tetragonal Mg2PdPt3Sn4 (space group No. 115)
functional: ML-r2SCAN
Drude plasma energy (maximum over directions): 5.57 eV

orthorhombic CaSc3O7 (space group No. 51)
functional: ML-r2SCAN
Drude plasma energy (maximum over directions): 2.12 eV

orthorhombic V4GaGe (space group No. 65)
functional: ML-r2SCAN
Drude plasma energy (maximum over directions): 3.47 eV

Hf2SbZn3 (space group Fmmm)
functional: ML-r2SCAN
Drude plasma energy (maximum over directions): 3.86 eV

triclinic BaSr2La3Fe3Cu3 (space group No. 1)
functional: ML-r2SCAN
Drude plasma energy (maximum over directions): 1.74 eV

monoclinic La2HfCr4SiN4 (space group No. 12)
functional: ML-r2SCAN
Drude plasma energy (maximum over directions): 2.40 eV

tetragonal Ba6La2Al8TlIn3 (space group No. 139)
functional: ML-r2SCAN
Drude plasma energy (maximum over directions): 2.06 eV

tetragonal TiRhIr6 (space group No. 123)
functional: ML-r2SCAN
Drude plasma energy (maximum over directions): 6.01 eV